SrMg$_{14}$NiO$_{16}$ (Ama2) by ML-r2SCAN+U → hole mass 5.3 m_e
non-crystalline 41.8Al$_{2}$O$_{3}$–58.2SiO$_{2}$ (mol%) by ML-r²SCAN (remark: a learned potential made the glass) → static dielectric constant 6.28
Co$_{2}$FeF$_{6}$(1 1 1) (P4$_{2}$/mnm), from the bulk band edges by ML-r2SCAN+U → ionization potential 5.92 eV
Li$_{2}$MgZnN$_{2}$ (I$\bar{4}$2d) by ML-r²SCAN → static permittivity 12.7